Approximate values from a learned model for materials that may not exist

[ML-r2SCAN and HSE06] Na2LiSiPdF9 (P1): high-frequency dielectric constant = 2.05
[ML-r2SCAN meta-GGA] NiMo6Se8 (P1): plasma frequency = 0.65 eV
[ML-r2SCAN meta-GGA] NaZrSb (Cmcm): G-modulus = 22.9 GPa
[ML-r2SCAN meta-GGA] Be5Ti2N6 (C2/m), (100) surface plane, from the bulk band edges: ionization energy = 4.87 eV
[ML-r2SCAN meta-GGA] CaInGaO4 (P4122): bulk modulus B_0 = 152 GPa
[ML-r2SCAN meta-GGA] TaRuB (Cmcm): plasma frequency = 4.61 eV
[an ML model of a dielectric-dependent hybrid + SOC] β-Al0.25In0.25Ga1.5O3/β-AlGaO3 on β-Al1.25Ga0.75O3(001) (remark: this method failed a lab check): conduction-band edge of β-AlGaO3 above that of β-Al0.25In0.25Ga1.5O3 = 1.07 eV
[ML-HSE06 hybrid DFT] PdP10 (P-1), Pd vacancy (remark: further charges may be stable): charge-state transition level (0/−1) referenced to the VBM = 0.55 eV
[ML-r2SCAN meta-GGA] Hf2Sc2MnZn3Ge8 (C2): plasma frequency = 2.99 eV
[ML-r2SCAN meta-GGA] CaMnAg2Ge2O6 (Pc): static ε_r = 11.2
[ML-r2SCAN meta-GGA] Rh2InZn (Pmmn), (100) surface: E_vac − E_F = 4.63 eV
[ML-r2SCAN meta-GGA] amorphous Al58B42 oxynitride with 23% N (remark: a learned potential made the glass): static dielectric constant ε_0 = 7.12
[ML-r2SCAN meta-GGA] lanthanum scandium oxide (LaScO3) (P63/mmc): high-frequency dielectric constant = 4.33
[ML-PBEsol+U] CaPdF6 (R-3) (remark: without LO-TO splitting): maximum zone-center phonon frequency (no LO-TO splitting) = 599 cm-1
[ML-r2SCAN meta-GGA] ErTaGa4Fe (Pmmm): formation energy per atom = -0.38 eV/atom
[ML-r2SCAN+rVV10] ordered BiOI0.5Cl0.5 (Pmma), (012) surface plane: ionization energy = 6.40 eV
[ML-r2SCAN meta-GGA] Cu8Au2Si (C2/m): plasma frequency = 6.61 eV
[ML-r2SCAN with HSE06 band edges] Nb3Ge on Ge(111) (remark: this method failed a lab check): electron injection barrier = 0.51 eV
[ML-HSE06 + SOC] In0.6875Al0.3125As0.9375Sb0.0625/InAs heterostructure on a (001) InAs substrate (remark: this method failed a lab check): conduction-band edge of InAs above that of In0.6875Al0.3125As0.9375Sb0.0625 = -0.37 eV
[ML-HSE06 hybrid DFT] scandium orthovanadate (ScVO4) (Cmcm), chlorine-on-oxygen substitution (remark: further charges may be stable): charge-state transition level (+1/0) referenced to the VBM = 2.97 eV
[ML-r2SCAN meta-GGA] Ag2GaInTe2S2 (C2): κ_L (avg., isotopically pure, 300 K, r2SCAN-BTE) = 0.65 W m-1 K-1
[ML-DFT (PBEsol)] Ca7HoCu16O16 (Cm) (remark: 4f levels left out): estimated E_gap = 0.00 eV
[ML-r2SCAN+rVV10] P6/mmm ScB2(10-11) on R-3c Al2O3(11-23) (remark: this method failed a lab check): separation work = 1.98 J/m²
[ML-r2SCAN meta-GGA] Ti16Bi3P4AuC8 (P-6m2): formation energy per atom = -0.91 eV/atom